Estimates, from a fitted model

Columns: ML-estimated transverse sound speed [km/s]; ML-estimated Debye temperature [kelvins]; ML-estimated volume per atom [Å^3]; ML-estimated room-temperature thermal conductivity [W/(m K)]
PC: 5.9 760 11.51 96
Ba3Y6Bi2Sb2Te18: 1.86 190 33.5 0.51
K8Zn15.17Cu2.83Sb28: 1.92 210 28.5 1.89
Ca2.99Mg0.01Fe1.94Al0.06Si3O12: 4.83 730 10.94 7.3
Er3Mg0.5SiS6.93Se0.07: 2.63 300 20.5 1.06
Sr2LiReO6: 2.76 370 12.24 2.31
Ce0.97Bi0.03Co1.83As2: 2.76 310 16.80 4.23
Mg0.9Cd0.1: 2.83 340 22.8 66
Mn2LuIrO6: 2.73 380 11.13 3.96
PrCuPt: 1.61 200 19.85 20.8
SSn0.4V0.6: 2.66 300 18.26 3.53
NaB3O18N5: 2.19 300 12.29 2.24
Zn2SiS4: 2.89 340 20.4 3.13
Bi3AuO6: 1.91 240 15.38 1.37
CdSiSb2: 2.14 220 29.2 4.68
Ti0.95Hf0.05B: 6.0 830 10.83 44.7